Approximate values: calculated results with some random noise added.

The transition level above valence band (-3/-4) for a substitutional carbon impurity next to the vacancy in diamond-cubic Ge (#227) (remark: at or just beyond a band edge in HSE06), according to approximate DFT (r2SCAN), is 0.43 eV.
Result for vanadium migration by the interstitial mechanism in GaP (F-43m, zinc-blende, charge +2, unpaired electrons: 3), approximate hybrid DFT (HSE06) level, migration barrier (in all three dimensions): 1.35 eV.
As for the In0.25Ga0.75N/GaN(0001) heterojunction with an interfacial P_N defect (2.85×10¹⁴ per cm²), the energy relative to the main interface site (in place of N, in the first atomic layer of In0.25Ga0.75N) with approximate DFT (r2SCAN) comes out at about 0.02 eV.
Using approximate DFT (r2SCAN), we find that the upper bound on the migration barrier (in all three dimensions) for migration of the iron interstitial in wurtzite BeO (#186, neutral, unpaired electrons: 2) is 0.5 eV.
For B in place of Al, Ga or In at the interface of In0.5Al0.5As on In0.5Ga0.5As(001) (1.44×10¹⁴ per cm²), the approximate DFT (r2SCAN) shift of the band offsets (In0.5Al0.5As less In0.5Ga0.5As) is 0.0 eV.
The approximate r2SCAN+rVV10 with HSE06 band edges data give the hole barrier from the lower sheet into the upper for a vertical MgPSe3/WSi2N4 heterostructure of monolayers (remark: this method failed a lab check: barrier for holes) as 0.65 eV.
In this work, the segregation energy (from the interior of Si0.75Ge0.25) for substitutional B on Ge or Si sites at the Si/Si0.75Ge0.25(001) heterointerface (1.66×10¹⁴ per cm²) (remark: the alloy is an ordered stand-in) at the approximate hybrid DFT (HSE06) level is -0.1 eV.
Next is the cubic Bi12SiO20(110)/trigonal Ag2BaS2(10-11) interface, where approximate r2SCAN+rVV10 with HSE06 band edges puts the conduction offset (film less substrate) at about 0.59 eV.
The approximate hybrid DFT (HSE06) value of the binding energy (positive if they attract) (between neutral defects) for La on Sr's site next to a vacancy of Sr in tetragonal SrTiO3 (I4/mcm) (remark: sensitive to the host's soft mode; the perfect host can distort, which the reference lacks; the host may rearrange around v_Sr(0)) is about 1.97 eV.
Going by approximate DFT (r2SCAN), the transition level above valence band (0/-2) for a lanthanum atom occupying a hafnium lattice site next to a scandium atom occupying a hafnium lattice site in ferroelectric orthorhombic HfO2 (remark: the host may rearrange around La_Hf–Sc_Hf(0)) should be about 0.1 eV.
According to approximate DFT (r2SCAN), the top of the highest hop in which the guest moves for migration of the As_N–V_N pair in hexagonal BN (#194, +1 charge state) equals about 3.2 eV.
Evaluating the shift of the electron barrier for the B_Si defect coordinated to 1 Ti and 4 Si at site 1 in plane 2 of Si/a-Ti0.50Si0.50 junction sample 5 with approximate HSE06 + spin-orbit coupling gives 0.23 eV.
Approximate hybrid DFT (HSE06) binding energy (positive if they attract) (between neutral defects) for an aluminum atom occupying a lanthanum lattice site next to a vacancy on the lanthanum sublattice in A-type La2O3 (remark: the host may rearrange around Al_La–v_La(0); Al_La–v_La can rearrange into a lower defect; the host may rearrange around v_La(0)): about 0.9 eV.
The approximate DFT (r2SCAN) metastable transition level above valence band (-2/-3) for a fluorine atom occupying an oxygen lattice site next to interstitial oxygen in ferroelectric orthorhombic HfO2 (remark: the host may rearrange around F_O–O_i(-3)) is 4.5 eV.
With approximate DFT (r2SCAN), the migration barrier (within the (0 0 1) plane) for migration of the nickel interstitial in wurtzite GaN (#186, +2 charge state, unpaired electrons: 2) is about 1.49 eV.
Approximate DFT (r2SCAN) | C on Si's site next to Ge on Si's site in alpha-quartz SiO2 (P3221) | binding energy (positive if they attract) (C_Si(+1) + Ge_Si(0) → C_Si–Ge_Si(+1)) | 0.2 eV
Our approximate hybrid DFT (HSE06) estimate of the binding energy (positive if they attract) (between neutral defects) for a substitutional phosphorus impurity next to a carbon interstitial in diamond cubic Si is 1.13 eV.
The segregation energy from the bulk that approximate r2SCAN (VASP, relaxed, force limit: 0.01) assigns to wide model 3 of the a-Ti0.50(Si,Ge)0.50/Si0.5Ge0.5 interface with Ga_Ge in plane 5 (site 5, first shell of 3 Ge and 1 Si) is about -0.38 eV.
